# Output of a DFT surrogate for known or invented materials

## cubic NiSi2(111)/trigonal SiO2(10-10) interface, lattice match 2
ML-r²SCAN+rVV10 with HSE06 band edges results
remark: this method failed a lab check
barrier height ΦBn: 3.58 eV

## Ra3In2O6 in I4/mmm, tetragonal
ML-r²SCANh results
static dielectric constant: 20.0

## Th2Pt3Sn3 in Pmmm, orthorhombic
ML-r²SCAN results
K0: 119 GPa

## BiAs in I4mm, tetragonal, As_Bi–Bi_As double antisite, charge: 0
ML-r²SCAN results
swap energy ΔE_swap for two nearby atoms: 0.39 eV

## C14H14Mn2N2O16As2 in P-1, triclinic
ML-r²SCAN+rVV10 results
K0: 30.1 GPa

## ZrVSi(001) slab in P4/nmm, tetragonal
ML-RPBE results
adsorption energy of atomic sulfur at the GGA-RPBE level: -2.72 eV

## InAs0.3125P0.6875/Cd0.125Mg0.875Te on InP(001)
ML-HSE06 + spin-orbit coupling results
remark: this method failed a lab check
conduction-band edge of Cd0.125Mg0.875Te above that of InAs0.3125P0.6875: 1.07 eV

## Ba3MgGe2 in C2, monoclinic
ML-r²SCAN results
estimated bandgap: 0.07 eV

## Y3Sn6N11 in P4bm, (100) surface
ML-r²SCAN results
surface energy σ: 1.36 J m-2

## GaN in P6_3mc, hexagonal, magnesium in an interstitial position
ML-r²SCAN with HSE06 band edges results
remark: further charges may be stable
(+1/0) defect level above the top of the valence band: 3.13 eV

## CuInSiTe4 in P222_1, orthorhombic
ML-r²SCAN results
r2SCAN high-frequency relative permittivity: 10.0

## CdS(0001) with a Ni3Sn4 overlayer
ML-r²SCAN results
energy per unit interface area: 0.69 J m-2

## Al23Ga16As38P(110) slab in F-43m, cubic
ML-r²SCAN+rVV10 results
valence band maximum below the vacuum level: 5.41 eV

## MgCr5Nb18O36 in P1, triclinic
ML-r²SCAN+U results
estimated bandgap: 0.38 eV

## SnIr4Au3 in P4nc, (112) surface
ML-r²SCAN results
workfunction: 5.10 eV

## rhombohedral La4Ti3O12(0001) covered by hexagonal Li3As(0001)
ML-r²SCAN+rVV10 with HSE06 band edges results
valence-band edge of Li3As above that of La4Ti3O12: 3.46 eV

## Na5WAsSe8(2-31) slab in P-1, triclinic
ML-r²SCAN+rVV10 results
surface energy σ: 0.28 J m-2

## Cd2SeI2 in I-4m2, tetragonal
ML-r²SCAN results
estimated bandgap: 2.04 eV

## Mg2Te3(20-1) slab in C2/c, monoclinic
ML-r²SCAN+rVV10 results
surface energy σ: 0.35 J m-2

## Ba2GeSb2 in P21/c, (001) surface, from the bulk band edges
ML-HSE06 results
valence band maximum below the vacuum level: 3.38 eV

## Hg2CdSe2S in Cmc2_1, orthorhombic
ML-r²SCAN+rVV10 results
formation energy from the elements: -0.38 eV/atom

## Sr2Au4InSn3(114) slab in P-4m2, tetragonal
ML-r²SCAN results
surface energy σ: 0.69 J m-2

## Ti4Ag2B3 in R-3m, rhombohedral
ML-r²SCAN results
formation energy from the elements: -0.59 eV/atom

## SrNiPdIn5 in Imm2, orthorhombic
ML-r²SCAN results
plasma frequency ωp: 4.69 eV

## non-crystalline Si–Mg–O–N (31.5 at.% Si, 11.6 at.% Mg, 21.6 at.% O and 35.3 at.% N)
ML-r²SCAN results
remark: a learned potential made the glass
static dielectric constant: 8.6

## Fm-3m HoTe(100) on Pm-3m BaZrO3(100)
ML-r²SCAN+rVV10 with HSE06 band edges results
remark: this method failed a lab check; 4f levels left out
barrier height ΦBn: 0.22 eV

## Si–Si0.4375Ge0.46875Sn0.09375 heterointerface on a (001) Si0.875Sn0.125 substrate
ML-HSE06 + spin-orbit coupling results
remark: this method failed a lab check
conduction-band edge of Si0.4375Ge0.46875Sn0.09375 above that of Si: 0.52 eV

## non-crystalline In–Mg–O (34.4 at.% In, 7 at.% Mg and 58.6 at.% O)
ML-r²SCAN results
remark: a learned potential made the glass
static dielectric constant: 15.2

## monolayer Bi2Se3 on Au(100)
ML-r²SCAN+rVV10 with HSE06 band edges results
remark: this method failed a lab check
barrier height ΦBn: -0.71 eV

## AlAs0.1875P0.8125–ZnSe heterointerface on a (001) GaAs substrate
ML-HSE06 + spin-orbit coupling results
remark: this method failed a lab check
conduction-band edge of ZnSe above that of AlAs0.1875P0.8125: 0.24 eV

## Al16CdTe14S4O7(001) slab in P2_12_12_1, orthorhombic, from the bulk band edges
ML-HSE06 results
valence band maximum below the vacuum level: 6.47 eV

## Rb4Ga3BO8 in P-1, triclinic, temperature: 300
ML-r²SCAN results
average LTC at room temperature excluding isotope scattering, from r2SCAN Boltzmann transport calculations: 1.04 W/(m K)